Estimates for ideal, clean interfaces

Fm-3m CaF2(110) on Fd-3m Ag2MoO4(110) | ML-r2SCAN+rVV10 | work of separation: 0.65 J/m^2